- InAs with an a-In0.7Ti0.3O1.65 overlayer: ML-r²SCAN with hybrid band edges (remark: a learned potential made the glass; this method failed a lab check) CBO (insulator relative to the semiconductor) 1.10 eV
- Si3Ge with an a-Ti0.8In0.2O1.9 overlayer: ML-r²SCAN with hybrid band edges (remark: a learned potential made the glass; this method failed a lab check) CBO (insulator relative to the semiconductor) 0.37 eV
- 4H-SiC with an a-Sc0.8Mg0.2O1.02N0.25 overlayer: ML-r²SCAN with hybrid band edges (remark: a learned potential made the glass; this method failed a lab check) CBO (insulator relative to the semiconductor) 0.25 eV
- GaN with an a-Sn0.9Al0.1N1.3 overlayer: ML-r²SCAN with hybrid band edges (remark: a learned potential made the glass; this method failed a lab check) CBO (insulator relative to the semiconductor) -0.96 eV